Estimates, from a fitted model

For each compound: ML-estimated refractive index n; ML-estimated Debye θ [K]; ML-estimated bulk modulus B [gigapascals]; ML-estimated static dielectric constant ε(0); ML-estimated high-frequency dielectric constant
Na3Al4I3O15: 1.7 391 53 7.5 2.98
Tb2Dy2CrO9: 2.1 407 145 16.7 4.44
cubic Cs2Ba2Cr3O12 (P213): 1.8 232 32.5 8.7 3.36